Approximate values: calculated results with some random noise added.

Approximate r²SCAN+rVV10 with HSE06 band edges | the OsP2(101) [Pnnm]/LaSeF(10-10) [P63/mmc] heterointerface | valence offset (film less substrate) | about 0.31 eV
The valence offset (film less substrate) that approximate r²SCAN+rVV10 with HSE06 band edges assigns to the InP(110) [F-43m]/CuInSe2(110) [I-42d] heterointerface is -0.23 eV.
Note on R3m MoS2(0001) on P42/m La2Pd2O5(110): valence offset (film less substrate) with approximate r²SCAN+rVV10 with HSE06 band edges is about -0.07 eV.
The approximate r²SCAN+rVV10 with HSE06 band edges prediction for the valence offset (film less substrate) of the BeSiN2(120) [Pna21]/InS(010) [Pnnm] heterointerface is -1.70 eV.
For the valence offset (film less substrate) for the CdSe(100) [F-43m]/AcOBr(001) [P4/nmm] heterointerface, the approximate r²SCAN+rVV10 with HSE06 band edges value is 2.43 eV.
Method: approximate r²SCAN+rVV10 with HSE06 band edges; property: valence offset (film less substrate); structure: the InP(110) [F-43m]/RbSmS2(10-14) [R-3m] heterointerface (remark: 4f levels left out); value: about 1.33 eV.
Method: approximate r²SCAN+rVV10 with HSE06 band edges; property: valence offset (film less substrate); structure: the AuI(001) [P42/ncm]/V2MoO8(010) [Cmm2] heterointerface; value: about 1.14 eV.
Approximate r²SCAN+rVV10 with HSE06 band edges valence offset (film less substrate) for the YF3(010) [Pnma]/ZrO2(100) [P42/nmc] heterointerface: about -2.21 eV.
For the CaMg2N2(0001) [P-3m1]/SrTa4O11(11-20) [P6322] heterointerface, the approximate r²SCAN+rVV10 with HSE06 band edges valence offset (film less substrate) is about 1.8 eV.
The approximate r²SCAN+rVV10 with HSE06 band edges valence offset (film less substrate) for the KGa3(112) [I-4m2]/MgO(100) [Fm-3m] heterointerface is 3.5 eV.
The approximate r²SCAN+rVV10 with HSE06 band edges data give the valence offset (film less substrate) for the Ga2O3(100) [C2/m]/ZnFe2O4(100) [Fd-3m] heterointerface as 0.71 eV.
For the valence offset (film less substrate) for I4/mmm Cs2HgO2(001) on R-3m Ge4As2Te7(0001), the approximate r²SCAN+rVV10 with HSE06 band edges value is -0.22 eV.
